{"compound": "WLiRbSe4(1 1 2)", "space_group": "Pbcm", "system": "from the bulk band edges", "method": "ML-hybrid DFT (HSE06)", "valence band maximum below the vacuum level [eV]": 5.79}
{"compound": "Ga4Ni2Pr", "space_group": "P4_2/mnm", "system": "neutral V_Ga defect, Ga-rich", "method": "ML-DFT (r2SCAN)", "formation energy E_f [eV]": 1.58}
{"compound": "Zn2Mg5O7", "space_group": "P1", "method": "ML-GW (G0W0 from r2SCAN)", "estimated band gap Eg [eV]": 5.43}
{"compound": "Ga2SnO3", "space_group": "P-1", "method": "ML-r2SCAN+rVV10", "E_form [eV per atom]": -1.67}